formula	functional	remark	Schottky barrier Φp [eV]
P63/mmc PtSb(10-10) on P-4m2 InGaP2(112) [zincblende (110)]	ML-r2SCAN+rVV10 with HSE06 band edges	this method failed a lab check	0.78
LaZn5(10-10) on a triclinic HfZrO4(001) [baddeleyite (001)] substrate	ML-r2SCAN+rVV10 with HSE06 band edges	this method failed a lab check	4.52
TbMg(100) on a GaAsO4(01-12) substrate	ML-r2SCAN+rVV10 with HSE06 band edges	this method failed a lab check; 4f levels left out	4.98
P6/mmm ThNi2(0001) on Pnma Cd2GeAs4(001)	ML-r2SCAN+rVV10 with HSE06 band edges	this method failed a lab check	0.25
RuAl(100) on a Ba2PdF6(100) substrate	ML-r2SCAN+rVV10 with HSE06 band edges	this method failed a lab check	2.95
Ti3AlN(110) on a GaP(110) substrate	ML-r2SCAN+rVV10 with HSE06 band edges	this method failed a lab check	0.90
P6222 NbGe2(10-10) on R-3m Bi2GeTe4(0001)	ML-r2SCAN+rVV10 with HSE06 band edges	this method failed a lab check	0.65
Ni3Se2(10-11) on a trigonal SiO2(10-10) substrate	ML-r2SCAN+rVV10 with HSE06 band edges	this method failed a lab check	3.96
Fm-3m NbN(100) on Fm-3m GeTe(100)	ML-r2SCAN+rVV10 with HSE06 band edges	this method failed a lab check	0.20
Fm-3m LaMg3(100) on F-43m BeS(110)	ML-r2SCAN+rVV10 with HSE06 band edges	this method failed a lab check	3.04
Pnnm PtGe2(101) on Fm-3m LiF(100)	ML-r2SCAN+rVV10 with HSE06 band edges	this method failed a lab check	5.72
Cmmm Nb5B6(010) on R-3 BiI3(0001)	ML-r2SCAN+rVV10 with HSE06 band edges	this method failed a lab check	2.02
IrSi(010) on an AlInN2(010) [wurtzite (10-10)] substrate	ML-r2SCAN+rVV10 with HSE06 band edges	this method failed a lab check	2.01
TaB2(0001) on a BiAlO3(11-20) substrate	ML-r2SCAN+rVV10 with HSE06 band edges	this method failed a lab check	2.85
LuPd(100) on a Sb2S3(100) substrate	ML-r2SCAN+rVV10 with HSE06 band edges	this method failed a lab check	1.17
FeCo(110) on a Cu2S(101) substrate	ML-r2SCAN+rVV10 with HSE06 band edges	this method failed a lab check	0.91
Fm-3m PtSn2(110) on Pnma BaH2(100)	ML-r2SCAN+rVV10 with HSE06 band edges	this method failed a lab check	2.23
Pnnm Pd2B(110) on R-3m LaCuO2(11-20)	ML-r2SCAN+rVV10 with HSE06 band edges	this method failed a lab check	1.95
Co2B(110) on a LuTaO4(010) substrate	ML-r2SCAN+rVV10 with HSE06 band edges	this method failed a lab check	4.60
Ta(100) on a BaNiF6(10-10) substrate	ML-r2SCAN+rVV10 with HSE06 band edges	this method failed a lab check	3.55
Pd(111) on a LaGaO3(100) substrate	ML-r2SCAN+rVV10 with HSE06 band edges	this method failed a lab check	2.99
LuMg(100) on a Sr2In2O5(100) substrate, lattice match 2	ML-r2SCAN+rVV10 with HSE06 band edges	this method failed a lab check	2.57
I4/mcm CoSn2(110) on F-43m ZnSe(110)	ML-r2SCAN+rVV10 with HSE06 band edges	this method failed a lab check	1.39
TiH2(101) on a cubic ZnS(110) substrate	ML-r2SCAN+rVV10 with HSE06 band edges	this method failed a lab check	2.26
Mo(110) on an Al4SiC4(10-10) substrate	ML-r2SCAN+rVV10 with HSE06 band edges	this method failed a lab check	1.37
Zr(10-11) on a BeTe(110) substrate	ML-r2SCAN+rVV10 with HSE06 band edges	this method failed a lab check	1.37
YZn(110) on a Bi2Se3(0001) substrate	ML-r2SCAN+rVV10 with HSE06 band edges	this method failed a lab check	0.86
NiAl(110) on a PrCuS2(001) substrate	ML-r2SCAN+rVV10 with HSE06 band edges	this method failed a lab check; 4f levels left out	1.27
Nb4O5(101) on a 4H SiC(0001)A substrate	ML-r2SCAN+rVV10 with HSE06 band edges	this method failed a lab check	1.73
P63/mmc Tc(0001) on I-42d MgGeAs2(100)	ML-r2SCAN+rVV10 with HSE06 band edges	this method failed a lab check	0.61
IrGe(001) on a MgF2(110) substrate	ML-r2SCAN+rVV10 with HSE06 band edges	this method failed a lab check	6.80
RhSi(100) on a monoclinic HfO2(11-1) substrate	ML-r2SCAN+rVV10 with HSE06 band edges	this method failed a lab check	3.90